Surrogate-model predictions (not simulated directly)

According to ML-DFT-r2SCAN, TiNi on a CdZnTe2 (110) substrate has an interface energy of 0.57 J/m².
According to ML-DFT-r2SCAN, TiOs on an AlP (001) substrate has an interface energy of 1.38 J/m².
At the ML-DFT-r2SCAN level, Tl on 6H-SiC(0001) shows an interface energy of 2.21 J/m².
According to ML-DFT-r2SCAN, IrGa on GaAs(001) has an interface energy of 0.83 J/m².
According to ML-DFT-r2SCAN, IrSn2 on InAlP2(001) has an interface energy of 0.93 J/m².
At the ML-DFT-r2SCAN level, VRh on a GaP (001) substrate shows an interface energy of 0.19 J/m².
At the ML-DFT-r2SCAN level, La2Sb on an InGaAs2 (110) substrate shows an interface energy of -1.43 J/m².
According to ML-DFT-r2SCAN, IrO2 on an AlN (10-10) substrate has an interface energy of -1.46 J/m².
At the ML-DFT-r2SCAN level, Ru2B3 on AlGaSb2(001) shows an interface energy of 0.92 J/m².
According to ML-DFT-r2SCAN, Mo3Ge on a GaN (000-1) substrate has an interface energy of 1.75 J/m².
According to ML-DFT-r2SCAN, Hf2Ga3 on a Si (111) substrate, with interfacial Be has an interface energy of 0.83 J/m².
According to ML-DFT-r2SCAN, WSi2 on a Ga2AsP (110) substrate has an interface energy of 1.88 J/m².